These calculated values have been blurred a little, so none is exact

{"formula": "monoclinic ordered Hf₀.₅Zr₀.₅O₂", "sg": "Pc", "case": "F_O-Al_Zr associate, an ordered alloy", "xc": "approximate HSE06", "E_bind (Al_Zr′ + F_O′ ⇌ (Al_Zr–F_O)′′, isolated defects minus complex) [eV]": 0.43}
{"formula": "alpha-Al₂O₃", "case": "Si_Al-C_O associate", "xc": "approximate HSE06", "E_bind (C_O′′ + Si_Al′ ⇌ (C_O–Si_Al)′′′, isolated defects minus complex) [eV]": 0.92}
{"formula": "rhombohedral LaAlO₃", "sg": "R3̄c", "case": "V_O-F_O associate", "xc": "approximate HSE06", "E_bind (F_O• + V_O•• ⇌ (F_O–V_O)•••, isolated defects minus complex) [eV]": -0.61}
{"formula": "h-BN", "case": "Hᵢ-C_N associate", "xc": "approximate HSE06", "E_bind (p-type limit, EF = Ev, isolated defects minus complex) [eV]": 0.84}
{"formula": "wurtzite ZnO", "case": "N_O-F_O associate", "xc": "approximate HSE06", "E_bind (F_O• + N_O× ⇌ (F_O–N_O)•, isolated defects minus complex) [eV]": 0.23}
{"formula": "Si-I", "case": "Cᵢ-Ga_Si associate", "xc": "approximate HSE06", "E_bind (n-type limit, EF = Ec, isolated defects minus complex) [eV]": 0.11}
{"formula": "wurtzite GaN", "case": "Nᵢ-Al_Ga associate", "xc": "approximate HSE06", "E_bind (Al_Ga× + Nᵢ′ ⇌ (Al_Ga–Nᵢ)′, isolated defects minus complex) [eV]": 0.62}
{"formula": "monoclinic HfO2", "sg": "P21/c", "case": "Sc on Hf's site next to Ti on Hf's site", "xc": "approximate HSE06", "E_bind (neutral defects, isolated defects minus complex) [eV]": 0.29}
{"formula": "4H-SiC", "sg": "P63mc", "case": "vanadium (V, which isn't a vacancy) on Si's site next to a vacancy of Si", "xc": "approximate HSE06", "remark": "vanadium_Si–v_Si(0) can rearrange into a lower defect; vanadium_Si–v_Si can rearrange into a lower defect; v_Si can rearrange into a lower defect", "E_bind (vanadium_Si× + V_Si× ⇌ (vanadium_Si–V_Si)×, isolated defects minus complex) [eV]": 1.33}
{"formula": "zinc-blende SiGe", "sg": "F-43m", "case": "Sb on Si's site next to a vacancy of Si, an ordered alloy", "xc": "approximate HSE06", "remark": "Sb_Si–v_Si(-2) can rearrange into a lower defect; Sb_Si–v_Si can rearrange into a lower defect", "E_bind (n-type limit, EF = Ec, isolated defects minus complex) [eV]": 0.78}
{"formula": "wurtzite BeO", "sg": "P6₃mc", "case": "V_O-V_Be associate", "xc": "approximate HSE06", "E_bind (V_Be′′ + V_O•• ⇌ (V_Be–V_O)×, isolated defects minus complex) [eV]": 3.95}
{"formula": "beta-Si₃N₄", "sg": "P6₃/m", "case": "Si_N-P_Si associate", "xc": "approximate HSE06", "remark": "some electrons of P_Si–Si_N(-4) may be the host's own; P_Si–Si_N(-4) may not be converged; P_Si–Si_N can rearrange into a lower defect; the host may rearrange around P_Si–Si_N(-4); some electrons of P_Si(-3) may be the host's own", "E_bind (P_Si′′′ + Si_N′ ⇌ (P_Si–Si_N)′′′′, isolated defects minus complex) [eV]": 2.85}
{"formula": "cassiterite (SnO₂)", "case": "V_O-N_O associate", "xc": "approximate HSE06", "remark": "N_O–v_O(+6) may not be converged; the host may rearrange around N_O–v_O(+6); N_O(+4) may not be converged; the host may rearrange around N_O(+4)", "E_bind (N_O•••• + V_O•• ⇌ (N_O–V_O)••••••, isolated defects minus complex) [eV]": -2.34}
{"formula": "sinoite (Si₂N₂O)", "case": "N_O-B_Si associate", "xc": "approximate HSE06", "E_bind (B_Si× + N_O• ⇌ (B_Si–N_O)•, isolated defects minus complex) [eV]": 2.3}
{"formula": "monoclinic InGaZnO₄", "sg": "P2/m", "case": "W_In-Sn_Ga associate, an ordered alloy", "xc": "approximate HSE06", "remark": "Sn_Ga–W_In(+2) can rearrange into a lower defect", "E_bind (Sn_Ga• + W_In• ⇌ (Sn_Ga–W_In)••, isolated defects minus complex) [eV]": -0.07}
{"formula": "wurtzite AlN", "case": "Hf_Al-Ga_Al associate", "xc": "approximate HSE06", "E_bind (Ga_Al× + Hf_Al• ⇌ (Ga_Al–Hf_Al)•, isolated defects minus complex) [eV]": -0.01}